Rough figures, taken from calculations and perturbed at random

B4 ZnO, complex of a N_O substitution and a Li_i interstitial | approximate HSE06 | binding energy (positive if they attract) (between neutral defects) 2.07 eV